Machine-learning estimates for possibly hypothetical materials (not calculations):

crystal; symmetry; case; method; remark; result
NaSbO3/LaAlO3 interface grown on AgSbO3(001); -; -; an ML model of a dielectric-dependent hybrid + SOC; this method failed a lab check; hole barrier from the first layer into the second -0.82 eV
Mg4IrCu; I422; -; ML-DFT-r2SCAN; -; phonon-limited resistivity at 300 K 17.2 μΩ cm
Ir15Pd2Ag15S32(001) surface; P2/m; -; ML-DFT-r2SCAN; -; ionization energy 4.50 eV
ZnYF5; C2/c; (110) surface, from the bulk band edges; ML-DFT-HSE06; -; ionization energy 10.08 eV
Sb3S4(10-2) surface; P2_1/c; from the bulk band edges; ML-r²SCAN+rVV10; -; ionization energy 5.24 eV
In0.5625Al0.4375As0.9375Sb0.0625/In0.375Al0.4375Ga0.1875As interface grown on InAs0.3125P0.6875(110); -; -; ML-HSE06 + SOC; this method failed a lab check; hole barrier from the first layer into the second 0.02 eV
MgO2H2(0001) (P-3m1)/NdB3O6(10-1) (C2/c) interface; -; -; ML-r²SCAN+rVV10; this method failed a lab check; work of separation 0.54 J/m²
BiMgPd3(20-1) surface; P2_1/m; -; an ML model of the study of adsorption in HSE06 (starting from r²SCAN+rVV10's structures); -; adsorption energy of CO by HSE06 -1.26 eV
AlNaSeS; Pna2_1; -; ML-DFT-HSE06; -; estimated band gap 4.17 eV
SrTe7; P2_1/c; -; ML-DFT-r2SCAN; -; bulk modulus 18.9 GPa
WTa3; P6/mmm; -; ML-r²SCAN+rVV10; -; shear modulus 77 GPa
VNi9Sb2; P4/mmm; -; ML-DFT-r2SCAN; -; bulk modulus 199 GPa